Rough figures, taken from calculations and perturbed at random

* tetragonal SrTiO3, He_i migration, neutral charge state: approximate DFT-HSE06 migration barrier (in all three dimensions) 0.52 eV
* diamond (C), Ge_C-P_C complex: approximate DFT-HSE06 transition level below conduction band (+1/0) 1.11 eV
* cubic BAs (F-43m), Be_B-H_i complex: approximate DFT-HSE06 binding energy (positive if they attract) (Be_B(-1) + H_i(+1) → Be_B–H_i(0)) 0.57 eV
* wurtzite AlN, O_N-Zr_Al complex: approximate DFT-HSE06 transition level above valence band (0/-1) 5.1 eV